Estimates, from a fitted model

For each compound: ML-estimated ε_0; ML-estimated Young modulus [GPa]; ML-estimated bulk modulus [GPa]; ML-estimated highest phonon frequency [cm⁻¹]; ML-estimated bandgap [electron volts]
BaHf$_{0.6}$Ti$_{0.4}$O$_{3}$ (barium hafnium titanium oxide) is 58, 263, 156, 730, 3.47
Si$_{2}$P$_{2}$O is 9.3, 79, 45.9, 790, 2.50
Zr$_{2}$Si$_{3}$O$_{10}$ is 9.6, 229, 174, 1100, 6.98
Ga$_{0.98}$B$_{0.02}$N is 9.9, 290, 207, 730, 3.37
La$_{3}$VO$_{6}$ (lanthanum vanadium oxide) is 18.5, 130, 120, 640, 1.98
Ni$_{2}$PH$_{7}$O$_{8}$ is 6.4, 90, 62, 3500, 4.26
MoVH3O7 (P21/m) is 8.6, 42.2, 30.6, 2400, 3.19
DyHfTaO$_{6}$ (dysprosium hafnium tantalum oxide) is 23.1, 220, 170, 860, 4.41
Lu$_{2}$MnCoS$_{6}$ (lutetium manganese cobalt sulfide) is 15.9, 89, 68, 350, 1.04
Li$_{5}$ReP$_{4}$ (lithium rhenium phosphide) is 12.6, 67, 41.0, 510, 1.38
Ba1.6Ca0.4YNbCe0.016O6.032 is 42.1, 199, 140, 810, 3.81
CaAsH7N2O4 is 6.1, 38.4, 30.6, 2800, 5.11
In15S19 (R-3c) is 20.4, 41.8, 52, 300, 1.01
Na$_{5}$La$_{3}$K$_{4}$O$_{9}$ (sodium lanthanum potassium oxide) is 14.1, 74, 55, 490, 4.39
GdDyO$_{3}$ (gadolinium dysprosium oxide) is 21.4, 188, 147, 610, 5.62
TeBr$_{4}$ is 8.7, 14.6, 10.4, 230, 2.41
Cu$_{4}$Ta$_{2}$O$_{9}$ (copper tantalum oxide) is 14.9, 139, 114, 830, 2.37
AgIrS2 (I-42d) is 12.8, 71, 95, 380, 1.18
Eu$_{0.98}$Ca$_{0.02}$MnO$_{3}$ (europium calcium manganese oxide) is 21.3, 180, 174, 610, 1.27
Y$_{2}$Se$_{3}$ (yttrium selenide) is 14.2, 66, 55, 220, 2.22
H$_{2}$OsS$_{3}$ is 9.6, 41.9, 29.0, 1700, 1.26
RbLaH$_{4}$ (rubidium lanthanum hydride) is 10.4, 36.5, 22.0, 1300, 4.03
K$_{2}$Mg$_{3}$SnCl$_{12}$ (potassium magnesium tin chloride) is 5.8, 21.3, 16.8, 360, 4.77
Cd$_{0.9}$Sr$_{0.1}$MnO$_{3}$ (cadmium strontium manganese oxide) is 25.9, 191, 203, 660, 1.66
Al$_{0.9}$In$_{0.1}$N (aluminum indium nitride) is 9.7, 286, 193, 800, 4.96
FeVSe$_{4}$ (iron vanadium selenide) is 17.9, 59, 40.9, 330, 0.47
SrGeZrO$_{5}$ is 18.0, 137, 105, 860, 5.00
NaGdTiO$_{4}$ (sodium gadolinium titanium oxide) is 31.5, 154, 115, 790, 4.04
MnClO$_{4}$ is 6.5, 37.4, 20.8, 1000, 3.06
Sr$_{0.05}$Ba$_{1.95}$YbNbCe$_{0.018}$O$_{6.036}$ is 34.7, 183, 136, 760, 3.87
CaLaBiO$_{4}$ (calcium lanthanum bismuth oxide) is 34.4, 98, 71, 610, 3.28
SrNdYO$_{4}$ (strontium neodymium yttrium oxide) is 20.2, 152, 115, 610, 5.20